These calculated values have been blurred a little, so none is exact

[approximate DFT-HSE06] hafnium zirconium oxide (HfZrO4) (No. 7), Ta_{Hf}–Sc_{Hf} center, chemically ordered alloy (remark: some electrons of Sc_Hf–Ta_Hf(-5) may be the host's own; some electrons of Ta_Hf(-4) may be the host's own): binding energy (Sc_{Hf}′ + Ta_{Hf}′′′′ ⇌ (Sc_{Hf}–Ta_{Hf})′′′′′, > 0 is attractive) = -0.52 eV
[approximate DFT-HSE06] wurtzite AlN (No. 186), Y_{Al}–Sc_{Al} center: binding energy (EF = Ev + Eg/2, > 0 is attractive) = 0 eV